hexagonal Mg(101̄1) grown on cubic InAs(110) by ML-r²SCAN+rVV10 (remark: this method failed a lab check) → work of separation W_sep 1.08 J m⁻²
Nb4ZnAg3Ir4 [Pnn2] by ML-r²SCAN → K_0 192 GPa
hexagonal Li₂HfN₂ [P6₃mc], (101̄1) facet by ML-r²SCAN → VBM depth below vacuum 3.33 eV
GaSb₀.₅As₀.₅/In₀.₅₆₂₅Al₀.₀₆₂₅Ga₀.₃₇₅As heterojunction on In₀.₇₅Al₀.₂₅As(001) by ML-HSE06 + spin-orbit coupling (remark: this method failed a lab check) → valence band step from the second layer to the first layer 0.39 eV